Surrogate-model predictions

Q: What does surrogate r²SCAN give for diffusion of interstitial Ta in 3C-SiC in F-43m (5+ charge state)?
A: The migration barrier is 3.23 eV.

Q: What does ML-estimated HSE06 give for the V_O-F_i associate in monoclinic ZrO2?
A: The complex binding energy (Fermi level at the host's own trapped hole's level, energy released on pairing) is 0.53 eV.

Q: What does ML-estimated HSE06 give for the C_O-P_O associate in beta-Ga2O3 in C2/m (remark: shallow levels aren't counted)?
A: The (+7/+5) transition level above the valence band is 0.9 eV.

Q: What does ML-predicted r²SCAN give for the Br–vacancy pair moving on the O sublattice in θ-Al2O3 in C2/m (3+ charge state)?
A: The migration barrier is 2.39 eV.